Estimated by a model fitted to DFT

formula  space group  system  functional  remark  result
rutile SnO2  P42/mnm  C on Sn's site next to Nb on Sn's site  ML-estimated hybrid DFT (HSE06)  shallow levels aren't counted  (+/2+) thermodynamic transition level above the valence band edge 0.32 eV
gallium oxide  No. 12  migration of the N interstitial, β-phase, -1 charge state  ML-DFT (r2SCAN)  -  migration barrier 1.35 eV
monoclinic hafnium oxide  -  defect pair of Ta on the Hf site and a Cu interstitial defect  ML-estimated hybrid DFT (HSE06)  -  binding energy of the complex (Ta(Hf)[0] + Cu(i)[−] -> (Ta(Hf)–Cu(i))[−], energy released on pairing) 0.52 eV
indium phosphide  -  defect pair of C on the P site and Li on the In site  estimated hybrid DFT (HSE06)  -  binding energy of the complex (C(P)[−] + Li(In)[−] -> (C(P)–Li(In))[2−], energy released on pairing) -0.13 eV
wurtzite GaN  P63mc  Zn on Ga's site next to Zr on Ga's site  ML-predicted hybrid DFT (HSE06)  -  binding energy of the complex (neutral pair from neutral constituents, energy released on pairing) 3.43 eV
aluminum arsenide  -  defect pair of Re on the Al site and Sr on the Al site  surrogate hybrid DFT (HSE06)  -  binding energy of the complex (Fermi energy at the valence band edge, energy released on pairing) 0.01 eV
corundum (alumina)  -  defect pair of Ge on the Al site and Si on the O site  ML-predicted hybrid DFT (HSE06)  -  binding energy of the complex (Ge(Al)[+] + Si(O)[2+] -> (Ge(Al)–Si(O))[3+], energy released on pairing) 0.46 eV
monoclinic zirconia  -  defect pair of Na on the Zr site and Ni on the Zr site  estimated hybrid DFT (HSE06)  shallow levels aren't counted  (5−/3−) thermodynamic transition level above the valence band edge 2.39 eV